Q: What does an ML model of a learned potential give for Al0.53Si0.32Sc0.15O1.66 glass?
A: The density is 2.78 g/cm³.

Task: estimate the ML model of a learned potential result for As0.22Se0.78 glass.
Answer: density 4.18 g/cm³

Q: What does an ML model of a learned potential give for Si0.65Ti0.35O2 glass?
A: The density is 2.63 g/cm³.

Q: What does an ML model of a learned potential give for amorphous Ge19Ga9Te72?
A: The density is 5.32 g/cm³.

Q: What does an ML model of a learned potential give for Ge0.16Si0.18As0.12Te0.39Se0.15 glass?
A: The density is 4.45 g/cm³.

Q: What does an ML model of a learned potential give for Ga0.07Ge0.09Sb0.45S0.39 glass?
A: The density is 4.70 g/cm³.

Q: What does an ML model of a learned potential give for amorphous Sb64Y36 oxide?
A: The density is 4.74 g/cm³.

Q: What does an ML model of a learned potential give for Ga0.08Sb0.04Te0.08Se0.8 glass?
A: The density is 4.49 g/cm³.